Calculated results with some random noise added

approximate hybrid DFT (HSE06) predicts that W on In's site next to Zr on In's site in bixbyite In2O3 (Ia-3) has a pairing energy (isolated defects minus complex) for (W_In–Zr_In)³⁺ formed from W_In³⁺ + Zr_In⁺ + e⁻ of -0.16 eV.